Approximate values from a learned model for materials that may not exist (not calculations):

Within ML-r²SCAN+rVV10, the VN (100)/WSSe monolayer (S side down) junction is found to have an unrelaxed interfacial cleavage energy of 0.60 J/m².

Within ML-HSE06 hybrid DFT, LuCuMn2O4 (lutetium copper manganese oxide) (P-3m1) is found to have a clamped-ion dielectric permittivity ε(∞) of 4.26.

the Zn0.8125Mg0.1875S0.1875Te0.8125/CdS heterojunction grown on ZnTe(001) was studied in ML-HSE06 + SOC (remark: this method failed a lab check), where its CBO (CdS − Zn0.8125Mg0.1875S0.1875Te0.8125) equals -1.02 eV.

Within ML-HSE06 hybrid DFT, Y2ScGe3Au3S9 (P-1) is found to have a predicted bandgap energy of 1.50 eV.

Within ML-r2SCAN meta-GGA, SnNb(PO4)3 (R3c) is found to have a m_e* of 4.0 m_e.

Within ML-r²SCAN+rVV10, a dilute Ga solute in Bi (C2/m) is found to have a heat of solution with respect to the pure elemental solute of 0.42 eV.

monolayer PtSe2 on Ti(10-11) was studied in ML-r²SCAN+rVV10 with HSE06 band edges (remark: this method failed a lab check), where its φ_Bn equals 1.68 eV.

Within an ML model of a dielectric-dependent hybrid + SOC, the YScO3/CaHfO3 heterojunction grown on KNbO3(001) (remark: this method failed a lab check) is found to have a CBO (CaHfO3 − YScO3) of -0.40 eV.

A neutral V_Au center in Pr-Au-Mg compound PrAu2Mg (Fm-3m) (Au-rich) was studied in ML-r2SCAN meta-GGA, where its E_form equals 1.18 eV.

The (010) facet of BaNb6O16 (barium niobium oxide) (Amm2) was studied in an ML model of the study of adsorption in HSE06+D4 (starting from r²SCAN's structures), where its ΔE_F* (HSE06+D4) equals 0.43 eV.

Within ML-HSE06 hybrid DFT, a V_O center in Tb3ONTe2 (C2/m) (remark: further charges may be stable; 4f levels left out) is found to have a (+/0) level relative to the valence band maximum of 1.78 eV.

amorphous Si84K16 oxide was studied in ML-r²SCAN+rVV10 (remark: a learned potential made the glass), where its mass per unit volume equals 2.24 g/cm³.

SrGaSbO (P3m1) was studied in ML-r2SCAN meta-GGA, where its formation energy from the elements equals -1.61 eV/atom.

Within ML-r2SCAN meta-GGA, the (110) facet of Mn-Os-Rh compound Mn2OsRh (Fm-3m) is found to have a vacuum work function of 4.66 eV.

Ag diffusion via vacancies in silver thioarsenate (Pmn21) (ion charge: 1, path: the easiest) was studied in ML-HSE06 on a learned potential's paths, where its migration barrier E_m equals 0.34 eV.

Within ML-r2SCAN meta-GGA, Ag5Ni5In2Al5Mg3 (Pmmm) is found to have a bulk elastic modulus of 107 GPa.